Output of a DFT surrogate for real and hypothetical materials (not calculations)

With ML-r2SCAN+rVV10, we obtain for Pnma gadolinium aluminate (001) grown on Pbca zinc monoarsenide (100) an interface dipole of -0.83 eV.
With ML-r2SCAN+rVV10, we obtain for Pnma calcium manganite (010) grown on I$\bar{4}$2d copper indium diselenide (110) an interface dipole of 0.93 eV.
With ML-r2SCAN+rVV10, we obtain for R$\bar{3}$m cuprous chromite (1$\bar{1}$02) grown on P4/nmm Bi$_2$OS$_2$ (001) an interface dipole of 0.20 eV.
Calculations on Pca21 HfO2(100) on Fd-3m Ge(100) with ML-r2SCAN+rVV10 yield an interface dipole of -0.17 eV.